Neural-network predictions for possibly hypothetical materials (not simulated directly)

With ML-r²SCAN, we obtain for amorphous As7S62Te31 (remark: a learned potential made the glass) a dielectric constant κ (static) of 14.3.
With ML-r2SCAN+rVV10, we obtain for the Pb (111)–rock salt-structured NaF (110) interface (remark: this method failed a lab check) a work of separation of 0.34 J m-2.
Calculations on amorphous Zr63Al29Nb8 oxynitride with 28% N with ML-r2SCAN+rVV10 (remark: a learned potential made the glass) yield a modulus of elasticity in tension of 150 GPa.
With ML-r2SCAN+U, we obtain for a neutral missing O atom (v_O) in Ga2 Ni1 O6 Te1 (space group C2/c, #15) (oxygen-rich environment) a defect formation energy of 3.77 eV.
With ML-r2SCAN+rVV10, we obtain for a neutral missing S atom (v_S) in Ag2 Mg1 S4 Sn1 (space group I-42m, #121) (sulfur-rich environment) a defect formation energy of 1.94 eV.
Calculations on amorphous Ge18Ag9Te73 with ML-r2SCAN+rVV10 (remark: a learned potential made the glass) yield a density of 5.89 g/cm^3.
Calculations on a dilute Al solute in Co (space group Fm-3m) with ML-r²SCAN yield an enthalpy of solution from the pure element of -0.96 eV.
With ML-r²SCAN, we obtain for Rh alloyed with Li (T = 500 K) a ΔG_seg (bulk → GB) of -0.29 eV.
With ML-HSE, we obtain for O4 Pb4 Pd1 (space group R3m, #160) an estimated band gap of 1.56 eV.
With ML-r²SCAN, we obtain for Ba2 Ge1 O4 Te4 Ti2 (space group P-1, #2) (remark: without LO-TO splitting) a highest phonon wavenumber at q = 0 (without LO–TO splitting) of 806 1/cm.
Calculations on amorphous As17Si15Te61Se7 with an ML model of a learned potential yield a density of 4.82 g/cm^3.
With ML-HSE, we obtain for a Si-for-Al substitution (Si_Al) in ordered Ga0.75Al0.25P (space group I-42m, #121) (remark: further charges may be stable) a (0/+) level relative to the valence band maximum of 2.26 eV.
With ML-r²SCAN, we obtain for As1 C6 Fe4 Ge1 Ti6 (space group Pmm2, #25) a shear modulus of 126 GPa.
Calculations on GaAs1−xSbx (x = 0.4375)/In0.4375Ga0.5625As0.75P0.25, strained to AlP (001) with ML-HSE06 with spin–orbit coupling (remark: this method failed a lab check) yield a barrier height for electrons going from GaAs0.5625Sb0.4375 to In0.4375Ga0.5625As0.75P0.25 of -0.18 eV.
With ML-RPBE, we obtain for a (110) slab of Ru16 Si8 V7 W1 (space group P4/mmm, #123) an adsorption energy of CO calculated with the RPBE functional of -1.77 eV.
With ML-r2SCAN+rVV10, we obtain for amorphous tin silicon titanium tungsten oxide (Si/(Sn+Si+Ti+W) = 0.3, Ti/(Sn+Si+Ti+W) = 0.27, W/(Sn+Si+Ti+W) = 0.06) (remark: a learned potential made the glass) a modulus of elasticity in tension of 86 GPa.
Calculations on amorphous As25Sb7Se46Te22 with ML-r2SCAN+D3 (remark: a learned potential made the glass) yield a formation energy of 0.00 eV per atom.
With ML-r²SCAN, we obtain for N3Sc on ZrO2 (remark: a learned potential made the glass; this method failed a lab check) an EWF of 3.87 eV.
With an ML model of the study of a defect (r2SCAN, against HSE06's band edges, with one trapped carrier's self-interaction removed), we obtain for Cu on Be's site in Be4Te3Se (space group P-4m2) (remark: further charges may be stable) a ΔH_f of the defect at E_F = E_VBM + E_g/2 in its most favorable growth limit of -0.08 eV.
With ML-r2SCAN+rVV10, we obtain for R-3m AgInO2(01-12) on C2/m As2Te3(100) (remark: this method failed a lab check) a work of separation of 0.43 J m-2.
Calculations on amorphous YSiTaON (15.1 at.% Y, 13.7 at.% Si, 8.1 at.% Ta, 48.6 at.% O and 14.5 at.% N) with an ML model of a learned potential yield a density of 5.17 g/cm^3.
Calculations on a NbPd3 contact on InGaAs2 (001) with ML-r2SCAN with HSE06 band edges (remark: this method failed a lab check) yield a barrier height Φ_Bn of 0.00 eV.
With ML-HSE, we obtain for ordered Ba0.5Ca1.5CuAs2O8 (space group C2, #5) an electronic part of the relative permittivity (ε_el) of 3.15.
Calculations on HfTa on amorphous HfO2 with ML-r²SCAN (remark: a learned potential made the glass; this method failed a lab check) yield an EWF of 3.55 eV.
With ML-HSE, we obtain for amorphous silicon yttrium tantalum oxide (Y/(Si+Y+Ta) = 0.23, Ta/(Si+Y+Ta) = 0.04) (remark: a learned potential made the glass) an estimated E_g (with band tails) of 5.71 eV.
With ML-r2SCAN+rVV10 with HSE06 band edges, we obtain for the 6H SiC (0001)A/6H SiC (0001)A heterojunction, lattice match 2 a barrier height for holes going from the film to the substrate of 0.00 eV.
With ML-r2SCAN+rVV10, we obtain for monolayer BiOI on Pt(110) an unrelaxed separation energy per unit area of 0.95 J m-2.
With ML-r²SCAN, we obtain for amorphous SiAlON (37.5 at.% Si, 2.4 at.% Al, 23.5 at.% O and 36.7 at.% N) (remark: a learned potential made the glass) a dielectric constant κ (static) of 7.00.
With ML-r2SCAN+rVV10 with HSE06 band edges, we obtain for ML SnSe2 in contact with TaN (100) (remark: this method failed a lab check) a barrier height Φ_Bn of 0.06 eV.
With ML-r²SCAN, we obtain for Ca as a dilute alloying solute in Mo an enthalpy of solution from the pure element of 2.86 eV.
Calculations on F16 Mo2 Sr2 V1 (space group P41, #76) with ML-r2SCAN+U yield an estimated band gap of 1.62 eV.
With ML-r2SCAN+rVV10, we obtain for As6 Ca5 In2 (space group Pbam, #55) a bulk elastic modulus of 52 GPa.